Learned estimates of DFT results for possibly hypothetical materials:

According to ML-r²SCAN, amorphous tantalum silicon scandium oxynitride (Si/(Ta+Si+Sc) = 0.36, Sc/(Ta+Si+Sc) = 0.28, N/(N+O) = 0.23) (remark: a learned potential made the glass) has a formation energy of -2.64 eV/atom.
According to ML-r²SCAN, amorphous silicon titanium lanthanum oxynitride (Ti/(Si+Ti+La) = 0.22, La/(Si+Ti+La) = 0.08, N/(N+O) = 0.36) (remark: a learned potential made the glass) has a formation energy of -2.28 eV/atom.
According to ML-r²SCAN, amorphous Si58Ta42 oxynitride with 34% N (remark: a learned potential made the glass) has a formation energy of -2.18 eV/atom.
At the ML-r2SCAN+D3 level, amorphous Pd$_{0.58}$Ga$_{0.07}$Te$_{0.1}$S$_{0.25}$ (remark: a learned potential made the glass) shows a formation energy of -1.18 eV/atom.
According to ML-r²SCAN, amorphous silicon titanium aluminum oxynitride (Ti/(Si+Ti+Al) = 0.26, Al/(Si+Ti+Al) = 0.05, N/(N+O) = 0.4) (remark: a learned potential made the glass) has a formation energy of -2.13 eV/atom.
At the ML-r2SCAN+D3 level, amorphous Si10As10Sb8Te56S16 (remark: a learned potential made the glass) shows a formation energy of -0.06 eV/atom.
At the ML-r²SCAN level, amorphous Si$_{0.68}$Y$_{0.17}$Ta$_{0.15}$O$_{1.99}$ (remark: a learned potential made the glass) shows a formation energy of -3.05 eV/atom.
According to ML-r²SCAN, amorphous silicon yttrium oxynitride (Y/(Si+Y) = 0.08, N/(N+O) = 0.37) (remark: a learned potential made the glass) has a formation energy of -2.18 eV/atom.
According to ML-r²SCAN, amorphous La$_{0.37}$Ta$_{0.36}$Al$_{0.27}$O$_{1.86}$ (remark: a learned potential made the glass) has a formation energy of -3.30 eV/atom.
At the ML-r²SCAN level, amorphous Si$_{0.58}$Y$_{0.42}$O$_{1.79}$ (remark: a learned potential made the glass) shows a formation energy of -3.29 eV/atom.
According to ML-r2SCAN+D3, amorphous Ge23Si7Te70 (remark: a learned potential made the glass) has a formation energy of 0.06 eV/atom.
According to ML-r²SCAN, amorphous Al$_{0.46}$Si$_{0.39}$Sr$_{0.09}$Y$_{0.06}$O$_{1.65}$ (remark: a learned potential made the glass) has a formation energy of -3.12 eV/atom.